# Surrogate-model predictions

| formula | space group | method | static dielectric constant κ |
|---|---|---|---|
| Ga2SrO4 | Pna21, orthorhombic | ML-r2SCANh | 10.3 |
| AgRb3As2SeS4 | P63/mmc, hexagonal | ML-r2SCAN | 8.8 |
| BeTl9GeP35 | P1 | ML-r2SCAN | 17.4 |
| RuZnLa2O6 | P21/c, monoclinic | ML-HSE06 | 23.6 |
| Zn4Al2Hf6TeS16O5 | P-1, triclinic | ML-r2SCANh | 14.6 |
| BeMgTe2 | I-42d, tetragonal | ML-r2SCAN and r2SCAN+rVV10 | 8.1 |
| InRbTe2 | I4/mcm, tetragonal | ML-r2SCAN and r2SCAN+rVV10 | 9.5 |
| AlLiSiSe4 | I-4, tetragonal | ML-r2SCAN and r2SCAN+rVV10 | 7.5 |
| PdC2O6 | P21/c, monoclinic | ML-r2SCAN | 8.0 |
| CaSb3Te12P2Ir5 | P321, trigonal | ML-r2SCAN+rVV10 | 30.9 |
| HfTiCu2K4O8 | P-1, triclinic | ML-r2SCAN+U, with HSE06's ε∞ | 12.8 |
| Co4MgO8 | C2, monoclinic | ML-r2SCAN+U and HSE06 | 10.2 |